Predictions of a model fitted to DFT (not first-principles results):

When a film of Sc5Si3 on Si(110), with segregated Sc is calculated with ML-r2SCAN with HSE06 band edges (remark: this method failed a lab check), the Schottky barrier to the conduction band is 0.21 eV.
We ran ML-r2SCAN with HSE06 band edges on a film of HfMo2 on O-terminated diamond(111) (remark: this method failed a lab check) and found that its Schottky barrier to the conduction band is 3.58 eV.
We ran ML-r2SCAN with HSE06 band edges on a film of TiAl on AlN(0001) (remark: this method failed a lab check) and found that its Schottky barrier to the conduction band is 2.97 eV.
We ran ML-r2SCAN with HSE06 band edges on a film of Hf4CuSi4 on InP(001) (remark: this method failed a lab check) and found that its Schottky barrier to the conduction band is 0.36 eV.
We ran ML-r2SCAN with HSE06 band edges on a film of ErPt2 on Ge(001) (remark: this method failed a lab check; 4f levels left out) and found that its Schottky barrier to the conduction band is 0.41 eV.
We ran ML-r2SCAN with HSE06 band edges on Hf5Ga3 on CdSe(10-10) (remark: this method failed a lab check) and found that its Schottky barrier to the conduction band is -0.31 eV.
We ran ML-r2SCAN with HSE06 band edges on a film of NiZn on Cd2SeTe(001) (remark: this method failed a lab check) and found that its Schottky barrier to the conduction band is -0.01 eV.
We ran ML-r2SCAN with HSE06 band edges on a film of HfSi2 on AlGaN2(10-10) (remark: this method failed a lab check) and found that its Schottky barrier to the conduction band is 1.39 eV.